# Estimates from a network trained on simulations for possibly hypothetical materials (not first-principles results)

Within ML-HSE06 with spin–orbit coupling, InAs0.6875P0.3125/Al0.5Ga0.5Sb on GaAs(001) (remark: this method failed a lab check) is found to have a conduction band offset ΔEc (positive if lower in the first layer) of 0.51 eV.
Within ML-r²SCAN+rVV10, amorphous Y40Se39S21 (remark: a learned potential made the glass) is found to have a formation energy E_f of -1.92 eV/atom.
Within ML-r2SCAN, TiHf2Te4 in Cm, No. 8 is found to have an estimated Eg of 0.00 eV.
Within ML-r2SCAN, a Hf2C(01-11) slab in P-3m1, No. 164 is found to have a work function φ of 3.83 eV.
Within ML-r²SCAN+rVV10, VGa5Mg2K8Te16 in P-42m, No. 111 is found to have a modulus of rigidity of 12.3 GPa.
The (100) surface of Ca3Zr2S7 in I4/mmm (from the bulk band edges) was studied in ML-HSE06, where its ionization energy equals 5.63 eV.
Within ML-r²SCAN+rVV10 with HSE06 band edges, the cubic strontium sulfide (100)/monoclinic arsenic telluride (001) interface is found to have a valence band offset ΔEv (positive if lower in the substrate) of -0.93 eV.
NiY7 in Fm-3m, No. 225 was studied in ML-r2SCAN, where its bare plasma frequency ωpl equals 2.18 eV.
Within ML-r2SCAN, a CdBa2As2(100) slab in Pmmn, No. 59 is found to have an ionization energy of 3.02 eV.
SnAg2MgLa2Te6 in P21212, No. 18 was studied in ML-r²SCAN, quasi-harmonic to first order, where its mean linear thermal expansion coefficient at 300 K from r2SCAN equals 16.9 ppm/K.
TlCu6S4 in I4/mmm was studied in ML-r2SCAN, where its room-temperature resistivity equals 77 micro-ohm cm.
AgCaSb in Pnma, No. 62 (T = 300 K) was studied in ML-r2SCAN, where its kL (no isotope scattering) equals 0.93 W/(m K).
a Eu3Ge5(021) slab in Cmcm, No. 63 was studied in ML-r2SCAN, where its work function φ equals 2.97 eV.
an ordered BeCd0.5Zn0.5S2(110) slab in Pmn21, No. 31 was studied in ML-r²SCAN+rVV10, where its E_surf equals 0.58 J/m^2.
Within ML-HSE06, Hg3Cu2Ga2Ba3S10 in P21/c, No. 14 is found to have an electronic contribution to the dielectric constant of 5.76.
InOsY in Pmm2, No. 25 was studied in ML-r2SCAN, where its ΔHf equals -0.29 eV/atom.